Estimates from a network trained on simulations for materials that may not exist (not first-principles results).

Crystal	Functional	Result
CsPbF$_{3}$ (110)/BaPdS$_{2}$ (110) junction	ML-r2SCAN+rVV10 with HSE06 band edges	valence-band offset (CsPbF$_{3}$ minus BaPdS$_{2}$) -0.65 eV
CuGaS$_{2}$ (110)/Sr$_{2}$B$_{2}$O$_{5}$ (001) junction, coincidence cell 2	ML-r2SCAN+rVV10 with HSE06 band edges	valence-band offset (CuGaS$_{2}$ minus Sr$_{2}$B$_{2}$O$_{5}$) 2.78 eV
MgTiO$_{3}$ (10-14)/HfSiO$_{4}$ (101) junction	ML-r2SCAN+rVV10 with HSE06 band edges	valence-band offset (MgTiO$_{3}$ minus HfSiO$_{4}$) -0.49 eV
P21/c TaON(11-1) on R-3c InF3(11-20), fit 2	ML-r2SCAN+rVV10 with HSE06 band edges	valence-band offset (TaON minus InF$_{3}$) 3.64 eV